Estimated by a model fitted to DFT

orthorhombic BaCl2(001) with a cubic ZnSe(111)A overlayer by surrogate r2SCAN+rVV10 -> work of separation W_sep 0.37 J/m^2
orthorhombic LaCrO3(100) with a cubic YMg(100) overlayer by surrogate r2SCAN+rVV10 (remark: this method failed a lab check: work of separation) -> work of separation W_sep 3.05 J/m^2
tetragonal MoO2(001) with a tetragonal NbP(001) overlayer by surrogate r2SCAN+rVV10 -> work of separation W_sep 3.74 J/m^2
cubic HfC(100) with a fcc Au(110) overlayer by surrogate r2SCAN+rVV10 -> work of separation W_sep 2.2 J/m^2